# Properties predicted by machine learning for real and hypothetical materials (not simulated directly)

## monolayer GaSe on Ru(10-11)
ML-r2SCAN+rVV10 results
unrelaxed work of separation W_sep: 1.23 J/m2

## 1L-MoTe2 in contact with Ga(010)
ML-r2SCAN+rVV10 results
unrelaxed work of separation W_sep: 0.64 J/m2

## monolayer MoSi2N4 on Ru(10-10)
ML-r2SCAN+rVV10 results
unrelaxed work of separation W_sep: 0.62 J/m2

## monolayer SnO on graphite
ML-r2SCAN+rVV10 results
unrelaxed work of separation W_sep: 0.22 J/m2

## monolayer BiOBr on Tl(0001)
ML-r2SCAN+rVV10 results
unrelaxed work of separation W_sep: 0.34 J/m2

## monolayer SnO on 1T-TaS2
ML-r2SCAN+rVV10 results
unrelaxed work of separation W_sep: 0.24 J/m2

## 1L-SnO in contact with TiS2
ML-r2SCAN+rVV10 results
unrelaxed work of separation W_sep: 0.25 J/m2

## monolayer SnSe2 on ZrSiTe
ML-r2SCAN+rVV10 results
unrelaxed work of separation W_sep: 0.26 J/m2

## monolayer GeSe on Cu(110)
ML-r2SCAN+rVV10 results
unrelaxed work of separation W_sep: 1.83 J/m2

## 1L-PdSe2 in contact with CuZn(110)
ML-r2SCAN+rVV10 results
unrelaxed work of separation W_sep: 1.86 J/m2

## 1L-ZrS3 in contact with Cd(0001)
ML-r2SCAN+rVV10 results
unrelaxed work of separation W_sep: 0.46 J/m2

## 1L-antimonene in contact with Pt3Sn(111)
ML-r2SCAN+rVV10 results
unrelaxed work of separation W_sep: 1.66 J/m2

## monolayer WSi2N4 on AuAl2(111)
ML-r2SCAN+rVV10 results
unrelaxed work of separation W_sep: 0.30 J/m2

## 1L-WSi2N4 in contact with RuO2(110)
ML-r2SCAN+rVV10 results
unrelaxed work of separation W_sep: 0.41 J/m2

## 1L-SnS in contact with Rh(100)
ML-r2SCAN+rVV10 results
unrelaxed work of separation W_sep: 3.02 J/m2

## 1L-HfS2 in contact with Zr(0001)
ML-r2SCAN+rVV10 results
unrelaxed work of separation W_sep: 2.89 J/m2

## 1L-WSSe (S side down) in contact with Tl(0001)
ML-r2SCAN+rVV10 results
unrelaxed work of separation W_sep: 0.45 J/m2

## 1L-SnS in contact with Rh(111)
ML-r2SCAN+rVV10 results
unrelaxed work of separation W_sep: 2.05 J/m2

## monolayer SnSe on NiSi2(110)
ML-r2SCAN+rVV10 results
unrelaxed work of separation W_sep: 0.68 J/m2

## 1L-MoTe2 in contact with Pt(100)
ML-r2SCAN+rVV10 results
unrelaxed work of separation W_sep: 1.73 J/m2

## 1L-MoSi2N4 in contact with HfSiS
ML-r2SCAN+rVV10 results
unrelaxed work of separation W_sep: 0.32 J/m2

## 1L-HfS2 in contact with Hf(0001)
ML-r2SCAN+rVV10 results
unrelaxed work of separation W_sep: 2.71 J/m2

## 1L-GeS in contact with HfTe2
ML-r2SCAN+rVV10 results
unrelaxed work of separation W_sep: 0.27 J/m2

## 1L-ZrNCl in contact with As(01-12)
ML-r2SCAN+rVV10 results
unrelaxed work of separation W_sep: 0.27 J/m2